junction between GaAs$_{1-x}$Sb$_{x}$ (x = 0.5) and Cd$_{0.25}$Mg$_{0.75}$S$_{0.4375}$Se$_{0.5625}$, coherently strained to (001)-oriented InP / ML-HSE06 + spin-orbit coupling (remark: this method failed a lab check) / electron barrier from the first layer into the second layer 0.21 eV
junction between AlAs$_{1-x}$P$_{x}$ (x = 0.75) and In$_{0.125}$Ga$_{0.875}$As$_{0.8125}$P$_{0.1875}$, coherently strained to (001)-oriented AlP$_{0.75}$Sb$_{0.25}$ / ML-HSE06 + spin-orbit coupling (remark: this method failed a lab check) / electron barrier from the first layer into the second layer 0.23 eV